At the ML-r2SCAN level, neutral V_Nd in Nd24Se2O35 (P-1) (Nd-rich limit) shows a formation energy of 8.18 eV.
At the ML-r2SCAN+rVV10 level, neutral V_Al in IrAlAs (Pmn21) (Al-rich limit) shows a formation energy of 2.64 eV.